Machine-learning estimates, not calculations

crystal & symmetry & system & theory & remark & result \\
\hline
θ-Al2O3 & C2/m & vacancy–S defect pair (V_O–S_O) & ML-DFT-HSE06 & shallow levels aren't counted & acceptor level (0/-) above E_v 6.46 eV \\
Si & - & Si–P defect pair (Si_i–P_Si) & ML-predicted DFT-HSE06 & shallow levels aren't counted & acceptor level (0/-) above E_v 0.83 eV \\
aluminum nitride AlN & - & O–H defect pair (O_i–H_i) & surrogate DFT-HSE06 & shallow levels aren't counted & transition level (+/-) above E_v 2.31 eV \\
hafnium oxide HfO2 & Pca21 & Mo–F defect pair (Mo_Hf–F_O) & ML-DFT-HSE06 & shallow levels aren't counted & transition level (3-/4-) above E_v 5.6 eV \\
hafnium zirconium oxide HfZrO4 & Pc & Y–Ta defect pair (Y_Hf–Ta_Zr), alloy in an ordered configuration & ML-predicted DFT-HSE06 & shallow levels aren't counted & transition level (2-/4-) above E_v 5.34 eV \\
indium gallium zinc oxide InGaZnO4 & P2/m & W–Ge defect pair (W_In–Ge_In), alloy in an ordered configuration & estimated DFT-HSE06 & shallow levels aren't counted & transition level (4+/3+) above E_v 1.86 eV \\
diamond (C) & - & H–B defect pair (H_i–B_C) & estimated DFT-HSE06 & shallow levels aren't counted & acceptor level (0/-) above E_v 3.82 eV \\
magnesium oxide MgO & - & Zr–Sc defect pair (Zr_Mg–Sc_Mg) & estimated DFT-HSE06 & shallow levels aren't counted & double donor level (2+/+) above E_v 4.94 eV \\
beta-Ga2O3 & C2/m & Al on Ga's site next to Te on O's site & estimated DFT-HSE06 & shallow levels aren't counted & transition level (2+/0) above E_v 1.65 eV \\
CuAu-I ordered InGaAs2 & - & Li–P defect pair (Li_i–P_In), alloy in an ordered configuration & surrogate DFT-HSE06 & shallow levels aren't counted & transition level (3+/+) above E_v 0.08 eV \\
wurtzite GaN & P63mc & La on Ga's site next to a vacancy of Ga & estimated DFT-HSE06 & shallow levels aren't counted & donor level (+/0) above E_v 0.93 eV \\
4H-SiC & P63mc & interstitial Mn next to interstitial Si & ML-DFT-HSE06 & shallow levels aren't counted & double donor level (2+/+) above E_v 1.21 eV \\
hexagonal La2O3 & P-3m1 & C on La's site next to Hf on La's site & ML-predicted DFT-HSE06 & shallow levels aren't counted & transition level (2+/2-) above E_v 3.95 eV \\
zinc-blende InP & F-43m & B on In's site next to P on In's site & ML-estimated DFT-HSE06 & shallow levels aren't counted & donor level (+/0) above E_v 0.98 eV \\
bixbyite In2O3 & Ia-3 & Sb on In's site next to interstitial N & ML-predicted DFT-HSE06 & shallow levels aren't counted & transition level (4+/3+) above E_v 0.5 eV \\
rhombohedral LaAlO3 & - & Zn–F defect pair (Zn_La–F_O) & ML-DFT-HSE06 & shallow levels aren't counted & double donor level (2+/+) above E_v 0.24 eV \\